Rough figures, taken from calculations and perturbed at random.

Method: approximate r2SCAN (VASP, relaxed); property: segregation energy from the bulk; structure: S_Ge (plane 1, site 3, 1 Ti + 3 Si coordination) in a-Ti0.50(Si,Ge)0.50/Si0.5Ge0.5 interface sample 21; value: about -2.5 eV.
Note that the approximate r2SCAN meta-GGA transition level above valence band (0/-1) for Y replacing Ge (YGe) in alpha-quartz germanium dioxide (P3121) (remark: Y_Ge can rearrange into a lower defect) is 0.8 eV.
We report the approximate r2SCAN meta-GGA migration barrier (in all three dimensions) for migration of the S_Se–V_Se pair in zinc selenide (charge state +2) as about 2.15 eV.
For the PdS2/MoSeS vdW heterojunction, the electron barrier from the lower sheet into the upper expected from approximate r2SCAN+rVV10 with HSE06 band edges is about 0.6 eV.
For migration of the Zn_Ti–V_Ti pair in hcp titanium, we find the approximate r2SCAN meta-GGA vacancy formation energy to be 2.04 eV.
With approximate r2SCAN (Ansatz, relaxing), the segregation energy per defect for the S-doped Cu Σ17(410) grain boundary (tight substitutional site) is about -0.9 eV.
